Sc (P6/mmm), La at infinite dilution by ML-r²SCAN => solution energy relative to the elemental solute 0.5 eV
Sc3Au2In3 (Immm) by ML-r²SCAN => predicted bandgap 0.0 eV